Learned estimates of DFT results for materials that may not exist:

ML-DFT-r2SCAN run on Sc2Pd4Sn3 [C2/m] finished: plasma energy ħω_p = 3.4 eV
ML-r2SCAN+rVV10 with HSE06 band edges run on Sn2As2Se6 [P21/c], point defect Cl_Se, in the growth regime where the defect forms most readily (remark: further charges may be stable) finished: E_form (EF at midgap) = 0.7 eV
ML-DFT-HSE06 run on Sr7O(BO3)4 [C2/c], point defect Ni_Sr (remark: further charges may be stable) finished: (-/0) thermodynamic transition level above the valence band edge = 3.6 eV
ML-r2SCAN+rVV10 run on Rb3SiTe2 [R-3c] finished: hole eff. mass = 7 mₑ